Surrogate-model predictions

ML-estimated r2SCAN+rVV10 run on TmAu (110)/MgO (100) interface (remark: this method failed a lab check: work of separation) finished: work of separation = 0.9 J/m²
ML-estimated r2SCAN+rVV10 run on interface between Sb (0001) and SiC (110) (zinc blende type) (remark: this method failed its lab check) finished: work of separation = 1.18 J/m²
ML-estimated r2SCAN+rVV10 run on Nb6C5 (110)/TiO2 (101) [I4_1/amd] interface (remark: this method failed a lab check: work of separation) finished: work of separation = 2.13 J/m²
ML-estimated r2SCAN+rVV10 run on P63/mmc ZrNi3(0001) on R-3m RbLaSe2(0001) (remark: this method failed a lab check: work of separation) finished: work of separation = 0.35 J/m²
ML-estimated r2SCAN+rVV10 run on YB4 (100)/BaSnO3 (100) interface (remark: this method failed a lab check: work of separation) finished: work of separation = 3.27 J/m²
ML-estimated r2SCAN+rVV10 run on BaNbO3 (111)/ZnWO4 (110) interface (remark: this method failed a lab check: work of separation) finished: work of separation = 2.83 J/m²
ML-estimated r2SCAN+rVV10 run on Nb5Si3 (110)/TaRuSb (110) interface (remark: this method failed a lab check: work of separation) finished: work of separation = 3.33 J/m²
ML-estimated r2SCAN+rVV10 run on HfW2 (110)/HfB2 (0001) interface finished: work of separation = 5.97 J/m²
ML-estimated r2SCAN+rVV10 run on AcH2 (111)/SnSb2Te4 (0001) interface (remark: this method failed a lab check: work of separation) finished: work of separation = 1.38 J/m²
ML-estimated r2SCAN+rVV10 run on R-3 Y6WO12(10-11) on F-43m ZnS(110) finished: work of separation = 0.81 J/m²
ML-estimated r2SCAN+rVV10 run on bcc W (110)/Ni3Sn4 (001) interface finished: work of separation = 3.54 J/m²
ML-estimated r2SCAN+rVV10 run on Ca (100)/Ta (110) interface finished: work of separation = 1.94 J/m²
ML-estimated r2SCAN+rVV10 run on InTe (100)/RuSb2 (010) interface (remark: this method failed a lab check: work of separation) finished: work of separation = 0.92 J/m²
ML-estimated r2SCAN+rVV10 run on Fm-3m Au(110) on P4/nmm BaHfN2(001) (remark: this method failed a lab check: work of separation) finished: work of separation = 1.49 J/m²
ML-estimated r2SCAN+rVV10 run on Pt (110)/LaBi (100) interface finished: work of separation = 2.9 J/m²
ML-estimated r2SCAN+rVV10 run on SrRuO3 (010)/HfIr3 (100) interface finished: work of separation = 4.69 J/m²
ML-estimated r2SCAN+rVV10 run on NbRh3 (100)/ScNbO4 (110) interface (remark: this method failed a lab check: work of separation) finished: work of separation = 1.94 J/m²
ML-estimated r2SCAN+rVV10 run on interface between Ca (001) and HfO2 (100) (polar orthorhombic hafnia type) (remark: this method failed a lab check: a work of adhesion's change between two substrates) finished: work of separation = 1.53 J/m²
ML-estimated r2SCAN+rVV10 run on interface between Zr (0001) and ilmenite-structured ZnTiO3 (0001) (remark: this method failed a lab check: a work of adhesion's change between two substrates) finished: work of separation = 2.45 J/m²
ML-estimated r2SCAN+rVV10 run on Na (110)/LiGa (110) interface finished: work of separation = 0.83 J/m²
ML-estimated r2SCAN+rVV10 run on V2AlC (0001)/B6P (0001) interface (remark: this method failed a lab check: work of separation) finished: work of separation = 5.42 J/m²
ML-estimated r2SCAN+rVV10 run on Li3NbO4 (100)/LiCl (100) interface finished: work of separation = 0.36 J/m²
ML-estimated r2SCAN+rVV10 run on TiAl3 (001)/Ti3AlC2 (0001) interface finished: work of separation = 4.45 J/m²
ML-estimated r2SCAN+rVV10 run on HoTe (100)/RuP2 (101) interface (remark: this method failed a lab check: work of separation) finished: work of separation = 1.95 J/m²
ML-estimated r2SCAN+rVV10 run on Sn (101)/Pt2Te3 (0001) interface finished: work of separation = 0.53 J/m²
ML-estimated r2SCAN+rVV10 run on Th (110)/Gd2Sn2O7 (110) interface (remark: this method failed a lab check: work of separation) finished: work of separation = 4.01 J/m²
ML-estimated r2SCAN+rVV10 run on Fm-3m ZrN(100) on P4/nmm TaMoN(001) finished: work of separation = 1.57 J/m²
ML-estimated r2SCAN+rVV10 run on Ru (10-11)/CaGeN2 (110) interface (remark: this method failed a lab check: work of separation) finished: work of separation = 2.5 J/m²
ML-estimated r2SCAN+rVV10 run on I4/mcm Pt3Ge(101) on Im-3m Cr(100) finished: work of separation = 3.91 J/m²
ML-estimated r2SCAN+rVV10 run on interface between Cu (001) and In2O3 (0001) (corundum type) (remark: this method failed a lab check: a work of adhesion's change between two substrates) finished: work of separation = 1.42 J/m²
ML-estimated r2SCAN+rVV10 run on SnO2 (100)/Sr4P2O (001) interface finished: work of separation = 1.3 J/m²
ML-estimated r2SCAN+rVV10 run on Nb2GaC (0001)/NiAs (10-11) interface finished: work of separation = 4.19 J/m²